Estimated by a model fitted to DFT

We ran ML-estimated r²SCAN+rVV10 on the OsAl2 (001)/GaO2H (100) interface and found that its work of separation is 1.8 J/m².

We ran ML-estimated r²SCAN+rVV10 on Pnma SnSe(100) on Pnma BaH2(001) and found that its work of separation is 0.55 J/m².